Q: What does ML-r2SCAN give for monoclinic CuGaS3Zn (Cm)?
A: The transverse sound velocity is 2.94 km/s.

Q: What does ML-r2SCAN give for tetragonal AgCu2P4Sn (I-42m)?
A: The transverse sound velocity is 2.24 km/s.